β-(InxGa1−x)2O3 (x = 0.125)/β-(AlxIn1−x)2O3 (x = 0.75) heterojunction, pseudomorphic on β-Al0.75In0.25GaO3(001) by an ML model of a dielectric-dependent hybrid with spin–orbit coupling (remark: this method failed a lab check) → barrier height for electrons going from β-In0.25Ga1.75O3 to β-Al1.5In0.5O3 0.96 eV
La8RuGa2 [C2/m, No. 12] by ML-DFT (r2SCAN) → formation energy from the elements -0.33 eV/atom
monolayer MoSi2N4 on Rh(111) by ML-r²SCAN+rVV10 → unrelaxed W_sep 0.55 J m⁻²
SrMg2Ga [Cmcm, No. 63] by ML-DFT (r2SCAN) → ħω_p 3.56 eV
CaBi2SiO6 [P212121, No. 19] by ML-r²SCAN+rVV10 → effective mass of electrons 1.07 m₀
perovskite barium hafnium sulfide, Ba-on-Hf antisite (BaHf), defect formation energy minimized over growth conditions by ML-r²SCAN+rVV10 with HSE06 band edges (remark: further charges may be stable) → E_form (EF at midgap) 2.77 eV
Ir3Ni on amorphous HfSiO4 by ML-DFT (r2SCAN) (remark: a learned potential made the glass; this method failed a lab check) → effective work function of the metal on the dielectric 5.01 eV
a-Al–Zr–Lu–O (17.4 at.% Al, 14.8 at.% Zr, 4.8 at.% Lu and 63 at.% O) by ML-r²SCAN+rVV10 (remark: a learned potential made the glass) → modulus of elasticity in tension 139 GPa
a-In–Al–Sn–O (28 at.% In, 8.7 at.% Al, 2.8 at.% Sn and 60.6 at.% O) by ML-r²SCAN+rVV10 (remark: a learned potential made the glass) → density 6.19 g/cm3
Zn3In2Se6 [R3, No. 146], substitutional Al on the Zn site (AlZn) by ML-r²SCAN+rVV10 with HSE06 band edges (remark: further charges may be stable) → charge-state transition level (+/0) referenced to the VBM 1.83 eV
amorphous NiTaSi alloy (atomic ratio Ni:Ta:Si = 59:5:36) by ML-DFT (r2SCAN) (remark: a learned potential made the glass; the modulus is about 15% above a fully relaxed glass's) → modulus of elasticity in tension 151 GPa
monolayer ZrS3 on a Pb(100) electrode by ML-r²SCAN+rVV10 → unrelaxed W_sep 0.36 J m⁻²
Zn2GaSbN4 [Pm] by ML-hybrid DFT (HSE06) → estimated Eg 1.31 eV
Al2In2Sn3Hg2 [C2/m, No. 12], diffusion of interstitial In, path: the easiest by ML-r²SCAN on a learned potential's paths → diffusion barrier 0.20 eV
Ti2VPdN [P4/mmm, No. 123] by ML-r²SCAN+rVV10 → ħω_p 2.84 eV
O in hcp Co at 700 K by ML-DFT (r2SCAN) → free energy of solute segregation to grain boundaries -0.87 eV